ML-r²SCAN+rVV10 gives Fm-3m NaI(100) on Fd-3m CoAl2O4(110), fit 2 (remark: this method failed a lab check) a separation work of 0.55 J/m^2.
an ML model of a dielectric-dependent hybrid + SOC gives SrSn0.5Ti0.5O3/PbZrO3 on KTaO3(001) (remark: this method failed a lab check) a conduction band discontinuity ΔE<sub>c</sub> (positive if higher in the second layer) of -0.88 eV.
ML-r²SCAN predicts that Zr<sub>26</sub>Se<sub>74</sub> glass (at.%) (remark: a learned potential made the glass) has a zero-frequency dielectric constant of 17.2.
ML-r²SCAN+rVV10 with HSE06 band edges predicts that a film of SnSe(100) (Pnma) on BaSnO<sub>3</sub>(110) has a valence band discontinuity ΔE<sub>v</sub> (positive if higher in the film) of 2.73 eV.
ML-r²SCAN+rVV10 gives Si<sub>13</sub>S<sub>87</sub> glass (at.%) (remark: a learned potential made the glass) a formation energy of -0.19 eV per atom.
ML-r²SCAN gives orthorhombic praseodymium lutetium niobium oxide (PrLu<sub>2</sub>Nb<sub>3</sub>O<sub>10</sub>) in No. 19 an electronic contribution to the dielectric constant of 7.02.
ML-r²SCAN predicts that cubic LiErHg<sub>2</sub> intermetallic in No. 225 has a free-carrier plasma frequency of 5.84 eV.
ML-r²SCAN+U gives triclinic Fe<sub>2</sub>GeO<sub>3</sub> in No. 2 (at 300 K) an isotopically pure lattice thermal conductivity of 3.8 W/(m·K).
ML-r²SCAN with HSE06 band edges predicts that a Ru<sub>2</sub>Si/InAlP<sub>2</sub>(001) stack (remark: this method failed a lab check) has an n-type Schottky barrier of 1.10 eV.
ML-r²SCAN+rVV10 gives Pr(0001) grown on Ba<sub>2</sub>HfS<sub>4</sub>(001) (remark: this method failed a lab check) a separation work of 1.14 J/m^2.
ML-r²SCAN+rVV10 gives tetragonal chromium gallium oxide (CrGaO<sub>3</sub>) in No. 114 (remark: without LO-TO splitting) a highest Γ-point phonon frequency of 746 cm-1.
ML-r²SCAN gives glassy Co<sub>82</sub>Cr<sub>9</sub>B<sub>9</sub> (at.%) (remark: a learned potential made the glass) a density (d) of 8.44 g/cm^3.
ML-r²SCAN gives Nb4CuC3Sb in P3m1 a formation enthalpy of -0.42 eV per atom.
ML-r²SCAN+rVV10 predicts that tetragonal LaCoGa<sub>3</sub> intermetallic in No. 107 has a rigidity modulus of 44.5 GPa.
ML-r²SCAN+rVV10 with HSE06 band edges predicts that Au(111) on top of hexagonal GaN(11-20) (remark: this method failed a lab check) has an n-type Schottky barrier of 1.31 eV.
ML-HSE06 predicts that the Si<sub>Se</sub> defect in monoclinic Sr<sub>2</sub>SiSe<sub>4</sub> in No. 11 (remark: further charges may be stable) has an ε(1+/0) − E<sub>v</sub> of 1.30 eV.